Calculated results with some random noise added

When nickel hopping between interstitial positions in polar orthorhombic hafnium(IV) oxide (charge state 0) is calculated with approximate DFT-r2SCAN, the migration barrier height along [0 0 1] is 0.77 eV.